## Rb2CaBiP3O10 (P21)
ML-r2SCAN results
conduction-band effective mass: 4 m₀

## Nb<sub>3</sub>NpGdLa<sub>3</sub>O<sub>16</sub> (C2/c)
ML-r2SCAN results
conduction-band effective mass: 18 m₀